ML-r2SCAN predicts that Ga/As site exchange in cubic GaAs in F-43m (charge: 0) has a formation energy of a pair of neighbouring anti-site defects of 2.3 eV.
ML-r2SCAN gives Co/Au site exchange in orthorhombic CoAuSi in Pnma (charge: 0) a formation energy of a pair of neighbouring anti-site defects of 1.2 eV.
ML-r2SCAN predicts that Zn/Si site exchange in orthorhombic Zn2Si in Pnma (charge: 0) has a formation energy of a pair of neighbouring anti-site defects of 0.3 eV.
ML-r2SCAN predicts that Sn and Zr on each other's sites in Zr3SnO in Cmcm (charge: 0) has a formation energy of a pair of neighbouring anti-site defects of 3.6 eV.